Machine-learning estimates, not calculations

## Cd(0001) on top of O-terminated PtCoO2(0001) (delafossite structure)
ML-r2SCAN+rVV10 results
remark: this method has passed no lab check, and failed one on pairs that react
work of interfacial separation per unit area: 2.4 J m-2

## Nb(110) on top of W-terminated WC(0001) (tungsten carbide structure)
ML-r2SCAN+rVV10 results
remark: this method has passed no lab check, and failed one on pairs that react
work of interfacial separation per unit area: 5.2 J m-2

## tetragonal CuInS2(110) on top of perovskite CaSnO3(001)
ML-r2SCAN+rVV10 results
interface separation energy: 1.2 J m-2

## hexagonal MoN(11-20) on top of hexagonal AgCoO2(0001)
ML-r2SCAN+rVV10 results
remark: this method failed a lab check: work of separation
interface separation energy: 2.5 J m-2

## fcc Au(111) on top of tetragonal MgSiAs2(001)
ML-r2SCAN+rVV10 results
remark: this method failed a lab check: work of separation
interface separation energy: 1.6 J m-2

## antifluorite Ir2P(110) on top of cubic PbTe(110)
ML-r2SCAN+rVV10 results
remark: this method failed a lab check: work of separation
interface separation energy: 1.6 J m-2

## hexagonal Cd(0001) on top of cubic BaNbO3(100)
ML-r2SCAN+rVV10 results
interface separation energy: 1 J m-2

## P63/mmc Ho(10-10) on I4/mcm Fe2B(001)
ML-r2SCAN+rVV10 results
interface separation energy: 4.1 J m-2